Surrogate-model predictions

With ML-estimated HSE06, we obtain for interstitial In diffusion in Ga2O3 (C2/m) (β-phase, charge +1) a diffusion barrier of 0.93 eV.
With ML-predicted r2SCAN, we obtain for W in interstitial configuration [0] in Sc2O3 (Ia-3) (bixbyite) a kinetic barrier to long-range diffusion of 2.3 eV.
With ML-estimated HSE06, we obtain for Sr on Sn's site next to a vacancy of O in rutile SnO2 a complex binding energy, Sr_Sn(-1) + v_O(+2) → Sr_Sn–v_O(+1) of 1.88 eV.
With ML-HSE06, we obtain for Nb on In's site next to a vacancy of In in bixbyite In2O3 (Ia-3) (remark: shallow levels aren't counted) a E_C − ε(+3/+2) of 2.46 eV.